# Estimates from a network trained on simulations (not first-principles results)

SrZnS2 (space group Pmn21), N on S's site by ML-DD-RSH-CAM (remark: further charges may be stable) → (0/1-) CTL above the VBM 1.37 eV
ordered BeGe0.5Si0.5As2 (space group I-4), As-site Al (Al_As) by ML-hybrid DFT (HSE06) (remark: further charges may be stable) → (0/1-) CTL above the VBM 0.58 eV
Sr2CuAgSb2 (space group P-6m2), vacancy on the Ag sublattice (V_Ag) by ML-DD-RSH-CAM (remark: further charges may be stable) → (0/1-) CTL above the VBM 0.00 eV
GaHgTe3AsS7 (space group R3m), N on As's site by ML-r²SCAN with HSE06 band edges (remark: further charges may be stable) → (0/1-) CTL above the VBM 0.69 eV
Sc3Au3Sb4 (space group P2_1/m), Sc-site Ge (Ge_Sc) by ML-DD-RSH-CAM (remark: further charges may be stable) → (0/1-) CTL above the VBM 0.22 eV
CaZn3Si2O6F4 (space group P2_1/m), vacancy on the Ca sublattice (V_Ca) by ML-DD-RSH-CAM (remark: further charges may be stable) → (0/1-) CTL above the VBM 2.40 eV
Sr6Sb2AsP (space group P21/c), Ge on As's site by ML-hybrid DFT (HSE06) (remark: further charges may be stable) → (0/1-) CTL above the VBM 0.80 eV
ordered Ga0.5Al0.5As (space group P-4m2), Ga-site Mg (Mg_Ga) by ML-r²SCAN with HSE06 band edges (remark: further charges may be stable) → (0/1-) CTL above the VBM 0.02 eV
Na2S (space group Fm-3m), S-site Cl (Cl_S) by ML-r²SCAN with HSE06 band edges (remark: further charges may be stable) → (0/1-) CTL above the VBM 3.75 eV
Sr(BF4)2 (space group C2/m), Sr on F's site by ML-r²SCAN with HSE06 band edges (remark: further charges may be stable) → (0/1-) CTL above the VBM 8.40 eV
HgSb2 (space group P4_32_12), vacancy on the Sb sublattice (V_Sb) by ML-DD-RSH-CAM (remark: further charges may be stable) → (0/1-) CTL above the VBM 0.30 eV
GaCoTe3 (space group Pnma), Ga-site Mg (Mg_Ga) by ML-r²SCAN+rVV10 with HSE06 band edges (remark: further charges may be stable) → (0/1-) CTL above the VBM 0.06 eV
BaS3 (space group P-421m), N on S's site by ML-r²SCAN with HSE06 band edges (remark: further charges may be stable) → (0/1-) CTL above the VBM 1.75 eV
AlNbO4 (space group C2/m), H in an interstitial position (H_i) by ML-DD-RSH-CAM (remark: further charges may be stable) → (0/1-) CTL above the VBM 5.98 eV
ordered MgTe0.5Se0.5 (space group I-42d), Se-site Bi (Bi_Se) by ML-r²SCAN+rVV10 with HSE06 band edges (remark: further charges may be stable) → (0/1-) CTL above the VBM 1.62 eV
CuZnGaSe3 (space group Cm), Zn-site Li (Li_Zn) by ML-r²SCAN with HSE06 band edges (remark: further charges may be stable) → (0/1-) CTL above the VBM 0.08 eV